Estimates for ideal, clean interfaces

[estimated r2SCAN+rVV10] R-3m GaGeTe(0001) on R-3m Bi2Se3(0001): interfacial work of separation = 0.3 J/m^2
[estimated r2SCAN+rVV10] P63/mmc RhTe(10-10) on C2/c Li3TaO4(001) (remark: this method failed a lab check: work of separation): interfacial work of separation = 0.3 J/m^2
[estimated r2SCAN+rVV10] cubic CaS(100) with a tetragonal Ca2ZnN2(001) overlayer: interfacial work of separation = 0.5 J/m^2
[estimated r2SCAN+rVV10] face-centered cubic Al(110) with a body-centered cubic Ta(100) overlayer: interfacial work of separation = 3.9 J/m^2
[estimated r2SCAN+rVV10] TiAl(101) on CaTiO3(001) (orthorhombic perovskite structure) (remark: this method failed a lab check: a work of adhesion's change between two substrates): interfacial work of separation = 1.9 J/m^2
[estimated r2SCAN+rVV10] hexagonal NiSb(10-10) with a tetragonal Ta3B2(100) overlayer: interfacial work of separation = 3 J/m^2
[estimated r2SCAN+rVV10] Fm-3m Ir2P(100) on Im-3m Mo(110): interfacial work of separation = 6.4 J/m^2
[estimated r2SCAN+rVV10] tetragonal PbTiO3(210) with a cubic PbSe(100) overlayer: interfacial work of separation = 0.9 J/m^2